compound & symmetry & case & method & remark & result \\
\hline
monoclinic Pt3In2O3F10 & C2 & - & ML-r2SCAN meta-GGA & - & average electron effective mass 1.83 m0 \\
trigonal HfAl2Ba3O8 & P-3m1 & - & ML-r2SCAN meta-GGA & without LO-TO splitting & ω_max(Γ) 905 cm^-1 \\
Cs16KRb7S8F8 & Cm & (10-1) surface & ML-r2SCAN meta-GGA & - & surface energy σ 0.20 J/m2 \\
non-crystalline silicon boron aluminum oxide (B/(Si+B+Al) = 0.45, Al/(Si+B+Al) = 0.08) & - & - & ML-r2SCAN+rVV10 & a learned potential made the glass & ρ 2.07 g/cm³ \\